Surrogate-model predictions

Crystal & Functional & Remark & Separation work [J/m2] \\
\hline
HoHg(111)/CaF$_{2}$(111) stack & ML-estimated r²SCAN+rVV10 & this method failed a lab check: work of separation & 0.77 \\
Al(111)/SrSn(010) stack & ML-estimated r²SCAN+rVV10 & - & 0.93 \\
Fddd SrN6(001) on I4/mmm Ba2ZnN2(001) & ML-estimated r²SCAN+rVV10 & - & 0.67 \\
LaRu$_{2}$(111)/CuGaS$_{2}$(103) stack & ML-estimated r²SCAN+rVV10 & this method failed a lab check: work of separation & 2.36 \\
Ccce AuSn4(001) on P-3m1 TiTe2(0001) & ML-estimated r²SCAN+rVV10 & - & 0.5 \\
Fm-3m Ag(110) on P4/mbm Hf3Ge2(110) & ML-estimated r²SCAN+rVV10 & - & 2.78 \\
Ni$_{3}$Sn$_{4}$(100)/FeSn(20$\bar{2}$1) stack & ML-estimated r²SCAN+rVV10 & - & 2.37 \\
P4/mmm BaNb4O6(100) on Fm-3m LaSe(100) & ML-estimated r²SCAN+rVV10 & - & 2.14 \\